Th<sub>14</sub>V<sub>7</sub>Mo<sub>7</sub>S<sub>50</sub> (thorium vanadium molybdenum sulfide) (P312) by ML-HSE06 → predicted bandgap energy 1.26 eV
Sc-Zr compound Sc<sub>3</sub>Zr (P6<sub>3</sub>/mmc) by ML-r2SCAN → plasma frequency ω<sub>p</sub> 2.55 eV
Sc-Mg-Ag compound Sc<sub>16</sub>MgAg<sub>47</sub> (I4/mmm), (110) facet by ML-r2SCAN → surface energy γ 1.20 J m-2
ThTaN2 (P4/mmm), (102) surface by ML-r2SCAN → E<sub>vac</sub> − E<sub>F</sub> 2.72 eV
PtSe<sub>2</sub> (platinum selenide) (P-3m1) by ML-r2SCAN+rVV10 → average linear thermal expansion coefficient at room temperature 9.7 ppm/°C
scheelite-type HfGeO<sub>4</sub> by ML-r2SCAN, without spin-orbit coupling, averaged at 300 K, over all directions → average effective mass of holes 3.5 m_0
C<sub>7</sub>H<sub>6</sub>CuISe<sub>4</sub> (P-1) by ML-r2SCAN+rVV10 → formation energy per atom 0.04 eV per atom
CaNa2S2 (P-3m1), F on S's site, in the growth that favours it most by ML-r2SCAN with HSE06 band edges (remark: further charges may be stable) → formation energy with the Fermi level at midgap 0.10 eV
Pb<sub>0.5</sub>Ba<sub>0.5</sub>SnO<sub>3</sub>/Pb<sub>0.5</sub>Sr<sub>0.5</sub>HfO<sub>3</sub> heterojunction grown on Sr<sub>0.5</sub>Pb<sub>0.5</sub>HfO<sub>3</sub>(001) by an ML model of a dielectric-dependent hybrid + spin-orbit coupling (remark: this method failed a lab check) → barrier height for holes going from Ba<sub>0.5</sub>Pb<sub>0.5</sub>SnO<sub>3</sub> to Sr<sub>0.5</sub>Pb<sub>0.5</sub>HfO<sub>3</sub> -0.82 eV
K<sub>2</sub>Ba<sub>2</sub>Fe<sub>3</sub>Ru<sub>5</sub>As<sub>4</sub>P<sub>4</sub> (P1) by ML-r2SCAN → predicted bandgap energy 0.00 eV
β-Al0.25Ga1.75O3/β-Al1.25In0.25Ga0.5O3 on β-Al0.25In0.25Ga1.5O3(001) by an ML model of a dielectric-dependent hybrid + spin-orbit coupling (remark: this method failed a lab check) → barrier height for electrons going from β-Al<sub>0.25</sub>Ga<sub>1.75</sub>O<sub>3</sub> to β-Al<sub>1.25</sub>In<sub>0.25</sub>Ga<sub>0.5</sub>O<sub>3</sub> 0.47 eV
CsNaZn2P2 (P-3m1) by ML-r2SCAN → m<sub>h</sub> 0.48 m_0